Learned estimates of DFT results for known or invented materials (not first-principles results).

[ML-r2SCAN with HSE06 band edges] BeLiN [P21/c], Mg atom occupying a Li lattice site (MgLi) (remark: further charges may be stable): transition level ε(+/0) measured from the VBM = 3.46 eV
[ML-r2SCAN with HSE06 band edges] ZnCd2O3 [Imm2], F atom occupying an O lattice site (FO), defect formation energy minimized over growth conditions (remark: further charges may be stable): formation energy (E_F = E_g/2) = -1.05 eV
[ML-r2SCAN+rVV10] Mg3PbSe4 [P21/m]: average LTC at 300 K excluding isotope scattering, from r2SCAN Boltzmann transport calculations = 1.42 W/m-K
[ML-r2SCAN+rVV10 with HSE06 band edges] Pbam Ru5Si3(110) on F-43m CdS(100) (remark: this method failed a lab check): electron Schottky barrier = 0.55 eV
[ML-r2SCAN] Cu8Sc4Mg14O27 [P21] (remark: without LO-TO splitting): maximum zone-center phonon frequency (no LO-TO splitting) = 670 cm⁻¹
[ML-r2SCAN+rVV10 with HSE06 band edges] HgSe [P3221], Li atom occupying a Hg lattice site (LiHg), defect formation energy minimized over growth conditions (remark: further charges may be stable): formation energy (E_F = E_g/2) = 0.32 eV
[ML-r2SCAN] Mo2O11V2 [Pnma]: estimated VBM–CBM gap = 1.96 eV
[ML-HSE06 with spin–orbit coupling] junction between CdxMg1−xS (x = 0.25) and In0.125Ga0.875As0.875P0.125, coherently strained to (001)-oriented Ge (remark: this method failed a lab check): valence band discontinuity ΔE_v (positive if higher in Cd0.25Mg0.75S) = -2.13 eV
[ML-r2SCAN+rVV10 with HSE06 band edges] P-3m1 CaCd2P2(0001) on Cmc21 Si2N2O(010): valence band discontinuity ΔE_v (positive if higher in CaCd2P2) = 1.63 eV
[ML-HSE06] Hf7NiO16 [C2/c]: estimated VBM–CBM gap = 2.50 eV
[ML-HSE06] CsNdSiS4 [C2221]: high-frequency dielectric constant = 4.17
[ML-r2SCAN] (100) W5Nb4 surface [I4/mmm]: surface energy = 3.32 J m-2
[ML-r2SCAN+rVV10] (100) Ni12Sr2BaSb36 surface [Im-3]: work function = 4.34 eV
[ML-r2SCAN+rVV10] ZrTe2/1L Sb2Te3 junction: unrelaxed work of adhesion = 0.26 J m-2
[ML-r2SCAN+rVV10 with HSE06 band edges] TiC (100)/1L MoS2 junction (remark: this method failed a lab check): electron Schottky barrier = 0.49 eV
[ML-r2SCAN with HSE06 band edges] TaMgLaSrO6 [Pc], Ti atom occupying a Ta lattice site (TiTa), defect formation energy minimized over growth conditions (remark: further charges may be stable): formation energy (E_F = E_g/2) = -0.40 eV
[ML-r2SCAN] (11-23) Al8Pt6Zr surface [R-3]: surface energy = 1.67 J m-2
[ML-r2SCAN with HSE06 band edges] RhSb/GaSb (100) interface (remark: this method failed a lab check): electron Schottky barrier = 0.44 eV
[ML-r2SCAN+rVV10] Sn2RbS4 [P-1]: average electron effective mass = 0.64 m_e
[ML-r2SCAN+rVV10 with HSE06 band edges] monolayer h-BN on Cd(0001) (remark: this method failed a lab check): electron Schottky barrier = 2.42 eV
[ML-r2SCAN+rVV10 with HSE06 band edges] zircon-type CaCrO4 (101)/rock-salt MgO (100) junction: valence band discontinuity ΔE_v (positive if higher in CaCrO4) = -1.43 eV
[ML-r2SCAN] AlLaMgCa2SiTe8 [P21/m]: bulk modulus K = 31.7 GPa
[ML-r2SCAN+rVV10 with HSE06 band edges] rhombohedral NiTiO3 (0001)/cubic GaAs (110) junction: valence band discontinuity ΔE_v (positive if higher in NiTiO3) = -2.03 eV
[ML-r2SCAN with hybrid band edges] amorphous LaYO3 deposited on 4H-SiC (remark: a learned potential made the glass; this method failed a lab check): conduction-edge offset (LaYO3 relative to 4H-SiC) = -0.01 eV